Output of a DFT surrogate for materials that may not exist (not first-principles results)

Task: estimate the ML-r2SCAN+rVV10 result for the (211) surface plane of orthorhombic BeTa2O6 in Pbcn.
Answer: surface energy per unit area 1.42 J/m2

Task: estimate the ML-HSE06 result for Bi7Cu16MnO32 in C2.
Answer: high-frequency dielectric constant 7.11

Q: What does ML-HSE06 give for hexagonal Ba7Y14Mn7FeAsO39 in P63/mmc?
A: The predicted band-gap energy is 2.14 eV.

Q: What does ML-r2SCAN give for NaYP2O7 in P21 (at 300 K)?
A: The lattice thermal conductivity without isotope scattering is 0.98 W/m·K.